Estimated by a model fitted to DFT

At the ML-predicted r2SCAN+rVV10 level, Fd-3m LaNi2(100) on P42/mnm TaO2(110) shows a work of separation of 2.18 J/m².
According to ML-predicted r2SCAN+rVV10, Ni3Ge(100) grown on indium bismuthide (001) has a work of separation of 1.89 J/m².
According to ML-predicted r2SCAN+rVV10, NbBO4(100) grown on scandium chloride (0001) has a work of separation of 0.24 J/m².
At the ML-predicted r2SCAN+rVV10 level, zirconium dihydride (101) grown on molybdenum disilicide (101) shows a work of separation of 2.6 J/m².
At the ML-predicted r2SCAN+rVV10 level, VIr3(111) grown on magnesium(10-10) shows a work of separation of 3.17 J/m².
According to ML-predicted r2SCAN+rVV10, Pm-3m HfRu(100) on Im-3m Li(111) has a work of separation of 2.71 J/m².
According to ML-predicted r2SCAN+rVV10, I4/m Nb4N5(001) on P63/mmc AuSn(10-11) has a work of separation of 1.3 J/m².
At the ML-predicted r2SCAN+rVV10 level, zirconium monosulfide (001) grown on technetium(10-11) shows a work of separation of 2.89 J/m².
At the ML-predicted r2SCAN+rVV10 level, rubidium bromide (100) grown on strontium sulfide (100) shows a work of separation of 0.24 J/m².
At the ML-predicted r2SCAN+rVV10 level, CoAl(110) on OsO2(110) (rutile structure) (remark: this method has passed no lab check, and failed one on pairs that react) shows a work of separation of 2.89 J/m².
At the ML-predicted r2SCAN+rVV10 level, Nb3S4(10-10) grown on chromium sulfide bromide (001) (remark: this method failed a lab check: work of separation) shows a work of separation of 0.67 J/m².
According to ML-predicted r2SCAN+rVV10, P63/mmc Co(0001) on Fm-3m Ca(110) has a work of separation of 2.47 J/m².
According to ML-predicted r2SCAN+rVV10, Fm-3m SnTe(110) on F-43m SiGe(110) has a work of separation of 1.01 J/m².
At the ML-predicted r2SCAN+rVV10 level, molybdenum monocarbide (10-10) grown on ScPt3(110) shows a work of separation of 4.48 J/m².
At the ML-predicted r2SCAN+rVV10 level, pentaniobium trisilicide (101) grown on Mo5Ge3(101) shows a work of separation of 5.05 J/m².
According to ML-predicted r2SCAN+rVV10, potassium bromide (100) grown on calcium fluoride (111) has a work of separation of 0.24 J/m².
According to ML-predicted r2SCAN+rVV10, LaRh(010) grown on zinc(0001) has a work of separation of 1.76 J/m².
According to ML-predicted r2SCAN+rVV10, cobalt digermanide (110) grown on SrP(10-10) (remark: this method failed a lab check: work of separation) has a work of separation of 1.74 J/m².
At the ML-predicted r2SCAN+rVV10 level, I4/mcm Mo2B(001) on P-4m2 CdZnTe2(001) [zincblende (100)] (remark: this method failed a lab check: work of separation) shows a work of separation of 2.25 J/m².
According to ML-predicted r2SCAN+rVV10, C2/m TaTe2(20-1) on P4/mmm CoPt(101) has a work of separation of 1.3 J/m².
According to ML-predicted r2SCAN+rVV10, calcium hydride iodide (001) grown on strontium orthovanadate (0001) has a work of separation of 0.25 J/m².
According to ML-predicted r2SCAN+rVV10, P-62m Pd2Si(0001) on P-3m1 HfS2(0001) (remark: this method failed a lab check: work of separation) has a work of separation of 1.03 J/m².
At the ML-predicted r2SCAN+rVV10 level, copper zinc germanium sulfide (001) grown on tin dioxide (110) shows a work of separation of 0.63 J/m².
At the ML-predicted r2SCAN+rVV10 level, TaNi3(001) grown on cobalt distannide (101) shows a work of separation of 2.91 J/m².
At the ML-predicted r2SCAN+rVV10 level, ruthenium dioxide (101) grown on SmSI(0001) (remark: this method failed a lab check: work of separation) shows a work of separation of 0.3 J/m².
At the ML-predicted r2SCAN+rVV10 level, LaRh(010) grown on neodymium antimonide (100) shows a work of separation of 1.16 J/m².
According to ML-predicted r2SCAN+rVV10, gold(111)/Sr-terminated strontium zirconate (101) (orthorhombic perovskite type) (remark: this method failed a lab check: a work of adhesion's change between two substrates) has a work of separation of 0.85 J/m².
At the ML-predicted r2SCAN+rVV10 level, Mo5Ge3(100) grown on Nb4N5(001) shows a work of separation of 2.03 J/m².
According to ML-predicted r2SCAN+rVV10, titanium monosilicide (001) grown on cubic carbon(110) (remark: this method failed a lab check: work of separation) has a work of separation of 3.52 J/m².
According to ML-predicted r2SCAN+rVV10, HoHg(110) grown on hafnium dodecaboride (110) has a work of separation of 3.52 J/m².
At the ML-predicted r2SCAN+rVV10 level, calcium sulfide (100) grown on neodymium oxychloride (001) shows a work of separation of 0.75 J/m².
According to ML-predicted r2SCAN+rVV10, Pnma Pt3Ge2(001) on Fm-3m Pt(111) has a work of separation of 2.84 J/m².